Estimated by a model fitted to DFT

Within estimated r2SCAN+rVV10, barium metasilicate (001) [P2_12_12_1] with a SrGa4O7(100) [C2/c] overlayer is found to have a work of separation (WoS) of 1.58 J/m^2.